Machine-learning estimates, not calculations

alpha-Al2O3 in R-3c, no. 167, beryllium-chromium pair (Be_Al–Cr_i) / ML-HSE06 / binding energy (positive if they attract) (Be_Al(-1) + Cr_i(+3) → Be_Al–Cr_i(+2)) 2.43 eV